Machine-learning estimates, not calculations

| compound | theory | remark | work of separation [J/m²] |
|---|---|---|---|
| antiperovskite Ti$_{3}$InN(110) on top of 2H-AgAlO$_{2}$(10$\bar{1}$0) | ML-estimated r2SCAN+rVV10 | this method failed a lab check: work of separation | 3.37 |
| fluorite-type NiSi$_{2}$(111) on top of cubic CeO$_{2}$(111) | ML-estimated r2SCAN+rVV10 | this method failed a lab check: work of separation | 2.73 |
| P4/mmm CuAu(110) on Pm-3m ZrRu(110) | ML-estimated r2SCAN+rVV10 | - | 3.46 |
| rock-salt LaBi(100) on top of cubic ThN(100) | ML-estimated r2SCAN+rVV10 | - | 1.18 |